According to ML-r²SCAN, Mn4Fe2Cu3Bi3Sb3 (space group P1) has a Drude plasma frequency of 2.81 eV. At the ML-r2SCAN on a learned potential's paths level, Fe vacancy migration in Fe9Zn (space group R-3m) (path: the easiest) shows a diffusion energy barrier of 0.53 eV. At the ML-r²SCAN level, the (11-20) TcMo2C2O2 surface (space group R-3m) shows a surface energy of 3.08 J m⁻². At the ML-r2SCAN+U and HSE06 level, SrMnSiO5 (space group Pnma) shows an ion-clamped dielectric constant of 4.10. At the ML-r²SCAN level, Cs2Mg2TlIn4BSe10 (space group I-4) shows an ion-clamped dielectric constant of 5.64. At the ML-r2SCAN+rVV10 level, the (111) surface of CuAuIn2S4 (space group Fmm2) shows an ionization potential of 5.56 eV. According to an ML model of a dielectric-dependent hybrid with spin–orbit coupling, YLuO3/LaGa0.5Sc0.5O3 on Ba0.5Pb0.5TiO3(001) (remark: this method failed a lab check) has a valence band lineup (YLuO3 measured from LaGa0.5Sc0.5O3) of 0.43 eV. At the ML-r²SCAN level, a single copper impurity atom in Os (space group Fm-3m) shows a ΔH_sol (elemental solute reference) of 1.15 eV. At the ML-r²SCAN level, the (001) surface of AlNi5 (space group C2/m) shows a work function φ of 4.63 eV. At the ML-r2SCAN+rVV10 with HSE06 band edges level, a CuAu-I-type MnPt(001) contact to InSe(0001) (P-6m2) (remark: this method failed a lab check) shows an E_c − E_F at the interface of 0.26 eV. According to ML-r2SCAN+rVV10, orthorhombic AlGaN2(100) [wurtzite (11-20)] on cubic BaSe(100) (remark: this method failed a lab check) has a work of separation of 0.74 J m⁻². According to ML-r2SCAN+rVV10, Sn3S5 (space group P63/mmc) has a rigidity modulus of 17.1 GPa. At the ML-r²SCAN level, HgZn2MnSe4 (space group I4/mmm) shows a rigidity modulus of 22.3 GPa. According to ML-HSE06 with spin–orbit coupling, Al0.0625Ga0.9375As/ZnS0.625Se0.375 on GaP(001) (remark: this method failed a lab check) has a valence band lineup (Al0.0625Ga0.9375As measured from ZnS0.625Se0.375) of 1.37 eV. According to ML-r²SCAN, GaCrO3 (space group R-3) has a predicted electronic band gap of 3.02 eV. According to ML-GGA-PBEsol, VZn26Cr (space group Pmm2) has a K_0 of 98 GPa. According to ML-DD-r2SCANH with spin-orbit coupling, LaPS3 (space group P21/c) has a predicted electronic band gap of 3.62 eV. At the ML-r2SCAN+rVV10 level, the (110) C10H2N4O8Pb3 surface (space group C2/c) shows a surface energy of 0.33 J m⁻². At the ML-r²SCAN level, a solid solution of sulfur in palladium at a temperature of 400 K shows a Gibbs free energy of grain boundary segregation of -1.16 eV. At the ML-r2SCAN+rVV10 level, amorphous S48Lu31Ge21 (remark: a learned potential made the glass) shows a density (d) of 6.80 g/cm³. According to ML-r2SCAN+U, the (10-1) surface of Ca2MnVO6 (space group P21/c) (from the bulk band edges) has an ionization potential of 5.44 eV. At the ML-r²SCAN level, SrMg4O5 (space group Cmc21) shows a rigidity modulus of 49 GPa. At the ML-HSE level, the (0001) V2GeBrClO4 surface (space group P-3) (from the bulk band edges) shows an ionization potential of 7.27 eV. According to ML-r²SCAN, the (112) KFe2GeN surface (space group Cmcm) has a surface energy of 0.74 J m⁻².